ML estimates for known or invented materials:

ML-r²SCAN run on Ir2PdZn8 (space group Immm) finished: spectral reflectance R(λ) at 550 nm = 56.7 %